# A fitted model's guesses for known or invented materials

Calculations on a Si1−xGex (x = 0.9375)/AlAs heterostructure, (001) orientation, at the in-plane lattice constant of GaSb with ML-HSE06 + spin-orbit coupling (remark: this method failed a lab check) yield a valence band discontinuity ΔEv (positive if higher in Si0.0625Ge0.9375) of 1.0 eV.

With ML-HSE06 + spin-orbit coupling, we obtain for an AlxGa1−xAs (x = 0.0625)/AlAs1−xPx (x = 0.6875) heterostructure, (001) orientation, at the in-plane lattice constant of Ge (remark: this method failed a lab check) a valence band discontinuity ΔEv (positive if higher in Al0.0625Ga0.9375As) of 0.7 eV.

With ML-HSE06 + spin-orbit coupling, we obtain for GaAs0.875Sb0.125/In0.5Ga0.5As0.75P0.25 on InP(001) (remark: this method failed a lab check) a valence band discontinuity ΔEv (positive if higher in GaAs0.875Sb0.125) of 0.3 eV.

Calculations on an AlxGa1−xSb (x = 0.5)/AlAs1−xSbx (x = 0.5) heterostructure, (001) orientation, at the in-plane lattice constant of In0.375Al0.625Sb with ML-HSE06 + spin-orbit coupling (remark: this method failed a lab check) yield a valence band discontinuity ΔEv (positive if higher in Al0.5Ga0.5Sb) of 0.3 eV.

Calculations on an InxGa1−xSb (x = 0.4375)/Al0.8125Ga0.1875As0.125Sb0.875 heterostructure, (001) orientation, at the in-plane lattice constant of AlSb with ML-HSE06 + spin-orbit coupling (remark: this method failed a lab check) yield a valence band discontinuity ΔEv (positive if higher in In0.4375Ga0.5625Sb) of 0.5 eV.

Calculations on an InxGa1−xAs (x = 0.3125)/InxGa1−xAs (x = 0.375) heterostructure, (001) orientation, at the in-plane lattice constant of GaAs0.125P0.875 with ML-HSE06 + spin-orbit coupling (remark: this method failed a lab check) yield a valence band discontinuity ΔEv (positive if higher in In0.3125Ga0.6875As) of 0.0 eV.

Calculations on an InxGa1−xP (x = 0.25)/HgxMg1−xS (x = 0.125) heterostructure, (110) orientation, at the in-plane lattice constant of GaAs with ML-HSE06 + spin-orbit coupling (remark: this method failed a lab check) yield a valence band discontinuity ΔEv (positive if higher in In0.25Ga0.75P) of 1.7 eV.

Calculations on a Ge/GaAs1−xSbx (x = 0.5) heterostructure, (001) orientation, at the in-plane lattice constant of Si with ML-HSE06 + spin-orbit coupling (remark: this method failed a lab check) yield a valence band discontinuity ΔEv (positive if higher in Ge) of 0.0 eV.

Calculations on Zn0.3125Cd0.6875Se/Zn0.375Cd0.5Mg0.125Se on ZnS0.4375Te0.5625(001) with ML-HSE06 + spin-orbit coupling (remark: this method failed a lab check) yield a valence band discontinuity ΔEv (positive if higher in Zn0.3125Cd0.6875Se) of 0.1 eV.

With ML-HSE06 + spin-orbit coupling, we obtain for an AlP/In0.0625Al0.5Ga0.4375As0.8125P0.1875 heterostructure, (110) orientation, at the in-plane lattice constant of GaAs (remark: this method failed a lab check) a valence band discontinuity ΔEv (positive if higher in AlP) of -0.6 eV.

With ML-HSE06 + spin-orbit coupling, we obtain for an In0.1875Al0.125Ga0.6875As/GaAs1−xSbx (x = 0.3125) heterostructure, (001) orientation, at the in-plane lattice constant of InP (remark: this method failed a lab check) a valence band discontinuity ΔEv (positive if higher in In0.1875Al0.125Ga0.6875As) of -0.3 eV.

With ML-HSE06 + spin-orbit coupling, we obtain for an InxGa1−xP (x = 0.0625)/In0.125Al0.3125Ga0.5625As0.625P0.375 heterostructure, (001) orientation, at the in-plane lattice constant of AlAs0.9375P0.0625 (remark: this method failed a lab check) a valence band discontinuity ΔEv (positive if higher in In0.0625Ga0.9375P) of 0.0 eV.

With ML-HSE06 + spin-orbit coupling, we obtain for an AlAs1−xPx (x = 0.0625)/ZnSe heterostructure, (110) orientation, at the in-plane lattice constant of Ge (remark: this method failed a lab check) a valence band discontinuity ΔEv (positive if higher in AlAs0.9375P0.0625) of 0.5 eV.

With ML-HSE06 + spin-orbit coupling, we obtain for In0.3125Ga0.6875As0.625P0.375/Zn0.4375Cd0.5625S on GaAs(110) (remark: this method failed a lab check) a valence band discontinuity ΔEv (positive if higher in In0.3125Ga0.6875As0.625P0.375) of 1.4 eV.

Calculations on an In0.875Al0.125As0.375P0.625/InxAl1−xAs (x = 0.75) heterostructure, (001) orientation, at the in-plane lattice constant of In0.375Al0.625As with ML-HSE06 + spin-orbit coupling (remark: this method failed a lab check) yield a valence band discontinuity ΔEv (positive if higher in In0.875Al0.125As0.375P0.625) of -0.2 eV.

With ML-HSE06 + spin-orbit coupling, we obtain for a GaSb/Al0.125Ga0.875As0.875P0.125 heterostructure, (110) orientation, at the in-plane lattice constant of GaP (remark: this method failed a lab check) a valence band discontinuity ΔEv (positive if higher in GaSb) of 1.3 eV.

With ML-HSE06 + spin-orbit coupling, we obtain for a ZnxCd1−xSe (x = 0.25)/CdxMg1−xTe (x = 0.6875) heterostructure, (001) orientation, at the in-plane lattice constant of Zn0.125Cd0.875Te (remark: this method failed a lab check) a valence band discontinuity ΔEv (positive if higher in Zn0.25Cd0.75Se) of -0.2 eV.

With ML-HSE06 + spin-orbit coupling, we obtain for GaAs/Al0.5Ga0.5P on GaP(001) (remark: this method failed a lab check) a valence band discontinuity ΔEv (positive if higher in GaAs) of 1.0 eV.

With ML-HSE06 + spin-orbit coupling, we obtain for an In0.625Al0.375As0.9375P0.0625/InxAl1−xAs (x = 0.1875) heterostructure, (001) orientation, at the in-plane lattice constant of In0.5Al0.5As (remark: this method failed a lab check) a valence band discontinuity ΔEv (positive if higher in In0.625Al0.375As0.9375P0.0625) of 0.2 eV.

With ML-HSE06 + spin-orbit coupling, we obtain for an AlxGa1−xSb (x = 0.875)/In0.1875Al0.0625Ga0.75Sb heterostructure, (001) orientation, at the in-plane lattice constant of GaSb (remark: this method failed a lab check) a valence band discontinuity ΔEv (positive if higher in Al0.875Ga0.125Sb) of -0.4 eV.

Calculations on In0.75Al0.25As/In0.75Ga0.25As0.8125P0.1875 on InP(001) with ML-HSE06 + spin-orbit coupling (remark: this method failed a lab check) yield a valence band discontinuity ΔEv (positive if higher in In0.75Al0.25As) of 0.0 eV.

With ML-HSE06 + spin-orbit coupling, we obtain for AlAs0.8125P0.1875/In0.1875Al0.8125P on In0.1875Al0.8125As(001) (remark: this method failed a lab check) a valence band discontinuity ΔEv (positive if higher in AlAs0.8125P0.1875) of 0.2 eV.

With ML-HSE06 + spin-orbit coupling, we obtain for an In0.4375Al0.5625As0.0625P0.4375Sb0.5/In0.4375Ga0.5625As0.8125Sb0.1875 heterostructure, (001) orientation, at the in-plane lattice constant of InP (remark: this method failed a lab check) a valence band discontinuity ΔEv (positive if higher in In0.4375Al0.5625As0.0625P0.4375Sb0.5) of -0.1 eV.

Calculations on an AlxGa1−xAs (x = 0.625)/Al0.25Ga0.75As0.9375Sb0.0625 heterostructure, (001) orientation, at the in-plane lattice constant of Al0.3125Ga0.6875P with ML-HSE06 + spin-orbit coupling (remark: this method failed a lab check) yield a valence band discontinuity ΔEv (positive if higher in Al0.625Ga0.375As) of -0.4 eV.

With ML-HSE06 + spin-orbit coupling, we obtain for Zn0.125Cd0.875Se/In0.25Ga0.75As0.6875P0.3125 on GaAs(110) (remark: this method failed a lab check) a valence band discontinuity ΔEv (positive if higher in Zn0.125Cd0.875Se) of -0.5 eV.

Calculations on In0.5Al0.0625Ga0.4375P/In0.625Al0.25Ga0.125As0.8125P0.1875 on InP(001) with ML-HSE06 + spin-orbit coupling (remark: this method failed a lab check) yield a valence band discontinuity ΔEv (positive if higher in In0.5Al0.0625Ga0.4375P) of -0.1 eV.

With ML-HSE06 + spin-orbit coupling, we obtain for Al0.0625Ga0.9375As0.0625Sb0.9375/Al0.625Ga0.375Sb on InAs(001) (remark: this method failed a lab check) a valence band discontinuity ΔEv (positive if higher in Al0.0625Ga0.9375As0.0625Sb0.9375) of 0.2 eV.

Calculations on an In0.1875Al0.125Ga0.6875As/Al0.875Ga0.125As0.8125Sb0.1875 heterostructure, (001) orientation, at the in-plane lattice constant of GaAs0.875Sb0.125 with ML-HSE06 + spin-orbit coupling (remark: this method failed a lab check) yield a valence band discontinuity ΔEv (positive if higher in In0.1875Al0.125Ga0.6875As) of 0.1 eV.

Calculations on an InxGa1−xAs (x = 0.0625)/CdS1−xSex (x = 0.5625) heterostructure, (001) orientation, at the in-plane lattice constant of GaP with ML-HSE06 + spin-orbit coupling (remark: this method failed a lab check) yield a valence band discontinuity ΔEv (positive if higher in In0.0625Ga0.9375As) of 0.9 eV.

Calculations on Si0.6875Ge0.28125Sn0.03125/Si0.71875Ge0.28125 on Si0.75Ge0.25(001) with ML-HSE06 + spin-orbit coupling (remark: this method failed a lab check) yield a valence band discontinuity ΔEv (positive if higher in Si0.6875Ge0.28125Sn0.03125) of 0.1 eV.

With ML-HSE06 + spin-orbit coupling, we obtain for an InxGa1−xAs (x = 0.5625)/InAs1−xSbx (x = 0.1875) heterostructure, (001) orientation, at the in-plane lattice constant of InP (remark: this method failed a lab check) a valence band discontinuity ΔEv (positive if higher in In0.5625Ga0.4375As) of -0.4 eV.

Calculations on an AlxGa1−xSb (x = 0.4375)/InxAl1−xAs (x = 0.25) heterostructure, (001) orientation, at the in-plane lattice constant of InP0.625Sb0.375 with ML-HSE06 + spin-orbit coupling (remark: this method failed a lab check) yield a valence band discontinuity ΔEv (positive if higher in Al0.4375Ga0.5625Sb) of 0.5 eV.